Predictions of a model fitted to DFT for real and hypothetical materials (not first-principles results).

Q: What does ML-r2SCAN+rVV10 shifted to the HSE06 gap give for NaTlOsCl₆ (C2, no. 5)?
A: The photon energy hν at the 10 per micron onset of direct absorption is 2.13 eV.

Task: estimate the ML-r2SCAN meta-GGA result for NbPdZn₃ (Cmcm, no. 63).
Answer: plasma frequency along the direction where it is lowest 2.76 eV

Task: estimate the ML-r2SCAN meta-GGA result for Ca₂ZnH₆ (P3̄m1, no. 164).
Answer: estimated ∂E_g/∂(ln V) -0.11 eV

Task: estimate the ML-r2SCAN+rVV10 result for Ta₃ThSeS₇ (R3m, no. 160).
Answer: elastic anisotropy (universal index) 5.0

Task: estimate the ML-r2SCAN meta-GGA result for RuIr2O6 (P-31m).
Answer: single-crystal elastic constant C44 161.7 GPa

Task: estimate the ML-r2SCAN shifted to the HSE06 gap result for Sr₂YSbO₆ (R3̄, no. 148).
Answer: Δn(λ → ∞) 0.0195

Q: What does ML-r2SCAN+rVV10 give for ZnSc₂Se₄ (Fd3̄m, no. 227) (T/K = 300)?
A: The median phonon MFP for thermal transport is 97 nm.

Task: estimate the ML-HSE06 hybrid DFT result for a hydrogen interstitial in ordered PbZr₀.₂₅Ti₀.₇₅O₃ (I4mm, no. 107) (remark: further charges may be stable).
Answer: (0/−) thermodynamic transition level below the conduction band edge 0.14 eV

Q: What does ML-r2SCAN+rVV10 give for InSiS (Cm, no. 8) (T/K = 300)?
A: The median phonon group velocity (heat-carrying modes) is 2.30 km s⁻¹.

Q: What does ML-r2SCAN meta-GGA give for K3(HSeO4)(SeO4) (P21/m)?
A: The highest lattice vibrational frequency is 2381 cm⁻¹.

Task: estimate the ML-r2SCAN+U result for Pb₂Mn₃(HVO₄)₂(VO₄)₂ (R32, no. 155).
Answer: splitting between the lowest CB and the next like-spin CB 0.00 eV

Q: What does ML-r2SCAN meta-GGA give for C15 EuRh₂?
A: The ρ_0λ product is 10.4 ×10⁻¹⁶ Ω m².